RuSbAs [P21/c] by ML-r²SCAN+rVV10 => estimated gap slope with log volume -0.57 eV
C5H5AlN6O [P21/c] by ML-r²SCAN+rVV10 => estimated gap slope with log volume 0.89 eV
CH7CuN9 [C2/c] by ML-r²SCAN+rVV10 => estimated gap slope with log volume 0.93 eV
Ba4SbAsBr2 [P2/m] by ML-r²SCAN+rVV10 => estimated gap slope with log volume 1.85 eV